According to ML-r2SCAN, CoNi2CuN in P4/mmm, #123 has an interband part of Im ε(ω) at a photon energy of 0.75 eV of 37.5.